KxNa1−xTaO3 (x = 0.5)/SrxPb1−xTiO3 (x = 0.5) grown on SrTiO3(001) was studied in an ML model of a dielectric-dependent hybrid + spin-orbit coupling (remark: this method failed a lab check), where its CBM of the second layer relative to the first layer equals -0.15 eV.
amorphous Sb66Mg34 oxynitride with 18% N was studied in ML-DFT-r2SCAN (remark: a learned potential made the glass), where its estimated electronic gap counting tail states equals 2.31 eV.
Ba4Pd2PtO10 (space group Ama2) was studied in ML-DFT-HSE06, where its estimated VBM–CBM gap equals 2.55 eV.
amorphous P5Te43Se52 was studied in ML-r2SCAN+rVV10 (remark: a learned potential made the glass), where its per-atom formation energy equals 0.09 eV/atom.
Within ML-DFT-r2SCAN, the interface between Ta3Sc and HfSiO4, with 2 O/nm² at the interface (remark: a learned potential made the glass; this method failed a lab check) is found to have an effective metal work function of 3.93 eV.
Within ML-DFT-r2SCAN, Bi2SbS3 (space group P-3m1) is found to have an unscreened plasma frequency of 0.65 eV.
Sc15Al16SiSb9P15 (space group Cmmm) was studied in ML-r2SCAN, quasi-harmonic to first order, where its αV/3 at room temperature (r2SCAN) equals 10.3 10⁻⁶/K.
Ca6CeO8 (space group R-3) was studied in ML-DFT-r2SCAN, where its G-modulus equals 54 GPa.
Ta4V2MoIr2Pt24 (space group C2/m) was studied in ML-DFT-r2SCAN, where its unscreened plasma frequency equals 2.68 eV.
The point defect V(Ga) (q = 0) in Sc6Rh7Ga16 (space group Fm-3m) (gallium chemical potential at its upper limit) was studied in ML-DFT-r2SCAN, where its ΔEf equals 1.07 eV.
Within ML-DFT-r2SCAN, Ba4GeSiLa4O14 (space group P1) is found to have a G-modulus of 41.4 GPa.
Within ML-r2SCAN+rVV10, glassy Ta0.9Si0.1O1.05N0.93 (remark: a learned potential made the glass) is found to have a mass density (ρ) of 8.37 g/cc.
CrB on diamond(001) was studied in ML-r2SCAN with HSE06 band edges (remark: this method failed a lab check), where its Schottky barrier Φn equals 4.27 eV.
A (100)-oriented surface of Ti4TaBi4 (space group I4/m) was studied in ML-DFT-r2SCAN, where its γ_surf equals 0.50 J/m^2.
Within an ML model of a dielectric-dependent hybrid + spin-orbit coupling, LaxY1−xScO3 (x = 0.5)/NaSbO3 grown on LSAT(001) (remark: this method failed a lab check) is found to have a CBM of the second layer relative to the first layer of -3.66 eV.
RuPdGaAl (space group Pmmm) was studied in ML-DFT-r2SCAN, where its bulk modulus K equals 199 GPa.